{"formula": "BaSrRuSc", "sg": "R3m, No. 160", "xc": "ML-r2SCAN+rVV10", "formation energy E_f calculated with spin–orbit coupling (SOC) [eV/atom]": -0.14}
{"formula": "Fr2Pt3S4", "sg": "Fmmm, No. 69", "xc": "ML-r2SCAN+rVV10", "formation energy E_f calculated with spin–orbit coupling (SOC) [eV/atom]": -0.87}